Surrogate-model predictions

surrogate r2SCAN+rVV10 run on film of orthorhombic SrRuO3(010) on orthorhombic IrGe(001) finished: separation work = 1.9 J/m^2
surrogate r2SCAN+rVV10 run on film of tetragonal ZrO2(101) on trigonal SrMg2N2(0001) finished: separation work = 1.8 J/m^2
surrogate r2SCAN+rVV10 run on P63/mmc Ti2GaN(0001) on Fm-3m LuS(100) finished: separation work = 2.3 J/m^2
surrogate r2SCAN+rVV10 run on film of monoclinic TaSe3(001) on orthorhombic CuTe(001) finished: separation work = 0.3 J/m^2
surrogate r2SCAN+rVV10 run on Pd(001) coating on NbB(111) (CrB type) (remark: this method has passed no lab check, and failed one on pairs that react) finished: ideal work of separation (W_sep) = 4.8 J/m^2
surrogate r2SCAN+rVV10 run on film of hexagonal LaSeF(10-12) on hexagonal CaAgAs(10-10) finished: separation work = 1.3 J/m^2
surrogate r2SCAN+rVV10 run on film of cubic Mo3Si(100) on rhombohedral AgScO2(01-12) (remark: this method failed a lab check: work of separation) finished: separation work = 1.8 J/m^2
surrogate r2SCAN+rVV10 run on CuAu(101) on MgB-ended MgB2(10−14) (aluminium diboride structure) (remark: this method has passed no lab check, and failed one on pairs that react) finished: ideal work of separation (W_sep) = 2.4 J/m^2
surrogate r2SCAN+rVV10 run on P63/mmc BN(0001) on Fm-3m Mg2Ge(111) finished: separation work = 0.4 J/m^2
surrogate r2SCAN+rVV10 run on P2/c InNbO4(110) on I4/mcm Ba3SiO5(112) finished: separation work = 1.2 J/m^2
surrogate r2SCAN+rVV10 run on P4/mmm TiAl(001) on P63/m LaBr3(10-10) (remark: this method failed a lab check: work of separation) finished: separation work = 0.8 J/m^2
surrogate r2SCAN+rVV10 run on film of β′-TaRu(110) on orthorhombic ScGe(001) finished: separation work = 3.1 J/m^2